Formula	Symmetry	Theory	Size of hydrostatic d [pC/N]
triclinic Ni₄Ti₆TaSr₃O₂₂	P1	ML-r2SCAN	5.94